Surrogate-model predictions

* wurtzite AlN in P63mc, Sn on Al's site next to a vacancy of Al: ML-predicted HSE06 reaction energy gain for Sn_Al(+1) + v_Al(0) → Sn_Al–v_Al(+1) 0.37 eV
* zinc-blende GaP in F-43m, first-neighbour pair formed by a single Li interstitial and a single Si atom replacing Ga: estimated HSE06 (remark: shallow levels aren't counted) +2/0 charge-state transition energy above the VBM 2.11 eV
* bixbyite Y2O3, C_O-N_O pair: ML-predicted HSE06 (remark: shallow levels aren't counted) location of ε(+3/+1) above the valence band edge 3.21 eV
* LaAlO3 in R-3c, Fe migration by the interstitial mechanism, rhombohedral, charge 0: ML-estimated r2SCAN hopping barrier for long-range diffusion 1.34 eV
* hafnon (HfSiO4), first-neighbour pair formed by the Cl-on-O substitution and S occupying one O site: ML-predicted HSE06 (remark: shallow levels aren't counted) +5/+3 ionization level above the VBM 0.42 eV
* 4H-SiC, defect pair of a vanadium dopant on a silicon site and a potassium interstitial defect: surrogate HSE06 hybrid DFT (remark: shallow levels aren't counted) transition level above valence band (+1/0) 1.46 eV
* wurtzite BeO in P63mc, vanadium interstitial paired with the F interstitial: ML-predicted HSE06 binding energy Eb for neutral defects (isolated defects minus complex) 6.27 eV
* zinc-blende GaSb, vacancy-assisted Cu on Ga sites (with V_Ga) [+1]: ML-estimated r2SCAN kinetic barrier to long-range diffusion 1.26 eV
* Ge in Fd-3m, Cr(Ge) diffusing via V(Ge) with charge +1, diamond-cubic: surrogate r2SCAN migration barrier 1.04 eV
* CaF2 in Fm-3m, tin hopping via vacancies, fluorite-type, on Ca's site, paired with a vacancy of Ca, charge -2: estimated r2SCAN diffusion barrier 1.99 eV
* zircon (ZrSiO4), Ca on Si's site next to Re on Zr's site: estimated HSE06 complex binding energy with E_F at mid-gap 1.47 eV
* cubic In2O3, extra Cl atom between lattice sites as a nearest neighbour of a single Mg atom replacing In: ML-predicted HSE06 binding energy, neutral complex from neutral partners 2.76 eV
* monoclinic HfO2 in P21/c, first-neighbour pair formed by a single O vacancy and O substituting for Hf: ML-HSE06 binding energy (positive if they attract) (O_Hf(-2) + v_O(+1) → O_Hf–v_O(-1)) 2.47 eV
* MgO in Fm-3m, 1NN complex of the Be-on-Mg substitution with an extra N atom between lattice sites: ML-estimated HSE06 binding energy for E_F pinned at mid-gap 1.2 eV
* α-GaN, one Nb atom in place of a host Ga atom and La on the Ga sublattice on neighbouring sites: ML-HSE06 complex binding energy for total charge 0 0.25 eV
* bulk 2H-WS2, Na replacing a W atom next to substitutional Ni on the W sublattice: surrogate HSE06 binding energy when E_F lies at the valence band's top 1.02 eV
* zinc-blende InP, B substituting for In paired with S replacing a P atom: estimated HSE06 binding energy for E_F pinned at mid-gap -0.06 eV
* Si2N2O in Cmc21, Se on N's site next to interstitial Co: ML-estimated HSE06 (remark: shallow levels aren't counted) ε(+2/+1) above the valence band maximum 3.62 eV
* alpha-Al2O3 in R-3c, nearest-neighbor pair of a nickel atom at an interstitial site and substitutional magnesium on the aluminum sublattice: ML-predicted HSE06 binding energy (attraction positive) for Mg_Al(-1) + Ni_i(0) → Mg_Al–Ni_i(-1) 0.23 eV
* β-Ga2O3, O_i defect as a nearest neighbour of the Ga vacancy: estimated HSE06 energy released by the reaction v_Ga(-1) + O_i(+1) → v_Ga–O_i(0) 2.28 eV
* zinc-blende ZnTe, C at an interstitial site and the Al-on-Zn substitution side by side: ML-estimated HSE06 binding energy when E_F lies at the valence band's top -0.25 eV
* TaN in P-6m2, zinc migration by the vacancy mechanism, WC-type, on N's site, paired with a vacancy of N: estimated r2SCAN activation energy for migration 4.73 eV
* cubic BN, I on N's site next to interstitial F: ML-estimated HSE06 binding energy (positive if they attract) (I_N(0) + F_i(-1) → I_N–F_i(-1)) 1.21 eV
* 2H-MoS2, complex of the In-on-Mo substitution and the S monovacancy at nearest-neighbour separation: estimated HSE06 binding energy (positive if they attract) (Fermi level at the conduction band's bottom) -0.04 eV
* tetragonal GeO2, P substituting for Ge directly beside Sn occupying one Ge site: ML-HSE06 binding energy, neutral complex from neutral partners 0.11 eV
* ZnSe, Br_Se with a neighbouring V_Se carrying total charge +1, zinc-blende: ML-r2SCAN rate-limiting migration barrier 2.21 eV
* zinc-blende BAs, Br-on-As substitution adjacent to the F_As substitutional defect: ML-HSE06 (remark: shallow levels aren't counted) ε(0/-1) above the valence band maximum 1.6 eV
* hexagonal La2O3 in P-3m1, Te_O substitution beside fluorine at an oxygen site: ML-estimated HSE06 E_B (neutral) 0.53 eV
* zinc-blende ZnS in F-43m, Na_Zn-C_i pair: ML-predicted HSE06 (remark: shallow levels aren't counted) ε(-1/-2) referenced to the valence band edge 3.02 eV
* tetragonal SrTiO3, nearest-neighbor pair of Ga in place of one Ti atom and Ga on the Ti site: estimated HSE06 binding energy (positive if they attract) (Ga_Ti(-1) + Ga_Ti(-1) → Ga_Ti–Ga_Ti(-2)) -0.1 eV
* HfZrO4, Fe on interstitial sites [+1], ordered ferroelectric: ML-estimated r2SCAN kinetic barrier to long-range diffusion 1.92 eV
* Cu2O in Pn-3m, Sc_Cu-N_i pair: surrogate HSE06 binding energy with the Fermi level at the conduction band's bottom 0.61 eV